Estimated by a model fitted to DFT

The Li-on-Ti substitution paired with Mg on the Ti sublattice at nearest-neighbour distance in tetragonal SrTiO3 was studied in ML-HSE06, where its binding energy (positive if they attract) (Li_Ti(-3) + Mg_Ti(-2) → Li_Ti–Mg_Ti(-5)) equals -0.44 eV.

Within surrogate HSE06, the O_N substitutional defect adjacent to substitutional Zr on the Si site in β-Si3N4 is found to have a binding energy associated with O_N(-1) + Zr_Si(0) → O_N–Zr_Si(-1) of 1.16 eV.

Within ML-r2SCAN, the -1 state of N atom at an interstitial site in HfO2 (monoclinic) is found to have a kinetic barrier to long-range diffusion of 1.99 eV.

Within ML-HSE06, Mg on Si's site next to interstitial Fe in 4H-SiC (remark: shallow levels aren't counted) is found to have a transition level above valence band (+1/0) of 0.44 eV.

Substitutional Li on the Al site and Y at a site normally held by Al on neighbouring sites in α-Al2O3 was studied in ML-estimated HSE06 (remark: shallow levels aren't counted), where its ε(-1/-2) above the valence band maximum equals 1.76 eV.

Within estimated r2SCAN, the Ta interstitial, q = +5 in Sc2O3 (bixbyite) is found to have a rate-limiting migration barrier of 2.4 eV.

The nearest-neighbour pair of the Sc-on-In substitution and Ca at a site normally held by Ga in crystalline InGaZnO4, with Ga and Zn ordered in rows was studied in ML-HSE06 (remark: shallow levels aren't counted), where its thermodynamic charge transition level (0/-1) from the valence band equals 0.58 eV.

Within ML-predicted r2SCAN, Au on interstitial sites [+2] in β-Ga2O3 is found to have a kinetic barrier to long-range diffusion of 0.66 eV.

The Ca_Zr-O_i pair in HfZrO4 [Pc] (an ordered alloy) was studied in surrogate HSE06 (remark: shallow levels aren't counted), where its transition level above valence band (0/-2) equals 1.6 eV.

The Al_C-F_i complex in diamond was studied in surrogate HSE06, where its complex binding energy, Al_C(-1) + F_i(-1) → Al_C–F_i(-2) equals -0.97 eV.

The Zn_Si-V_O pair in α-quartz SiO2 was studied in ML-predicted HSE06, where its association energy for Zn_Si(-1) + v_O(+2) → Zn_Si–v_O(+1) equals 4.08 eV.

Within ML-HSE06, a Nb_Sn substitution paired with P on the O site in tetragonal rutile SnO2 is found to have a binding energy evaluated at the conduction band's bottom of 0.83 eV.

The C_N-Zn_Al pair in 2H-AlN was studied in ML-predicted HSE06, where its complex binding energy, C_N(+3) + Zn_Al(0) → C_N–Zn_Al(+3) equals 3.17 eV.

A pair made of a vanadium interstitial and an O interstitial in diamond-cubic germanium was studied in estimated HSE06, where its binding energy (positive if they attract) (O_i(0) + vanadium_i(+2) → O_i–vanadium_i(+2)) equals 0.51 eV.

Within surrogate HSE06, the first-neighbour pair formed by an extra C atom between lattice sites and the P_Si substitutional defect in silicon is found to have an association energy for P_Si(+1) + C_i(0) → P_Si–C_i(+1) of 0.42 eV.

Within ML-estimated HSE06, F occupying one O site next to a single F atom replacing O in zircon, ZrSiO4 (remark: shallow levels aren't counted) is found to have a thermodynamic charge transition level (+2/0) from the valence band of 4.74 eV.